Predictions of a model fitted to DFT for materials that may not exist (not simulated directly).

ML-HSE06 + SOC run on In₀.₂₅Al₀.₅₆₂₅Ga₀.₁₈₇₅As/Al₀.₇₅Ga₀.₂₅As₀.₉₃₇₅Sb₀.₀₆₂₅ heterojunction, (110) orientation, at the in-plane lattice constant of In₀.₃₁₂₅Al₀.₂₅Ga₀.₄₃₇₅As (remark: this method failed a lab check) finished: barrier height for electrons going from In₀.₂₅Al₀.₅₆₂₅Ga₀.₁₈₇₅As to Al₀.₇₅Ga₀.₂₅As₀.₉₃₇₅Sb₀.₀₆₂₅ = 0.15 eV
ML-HSE06 + SOC run on CdSSe (Se fraction 0.1875)/InP heterojunction, (001) orientation, at the in-plane lattice constant of In₀.₈₁₂₅Al₀.₁₈₇₅P (remark: this method failed a lab check) finished: barrier height for electrons going from CdS₀.₈₁₂₅Se₀.₁₈₇₅ to InP = 0.29 eV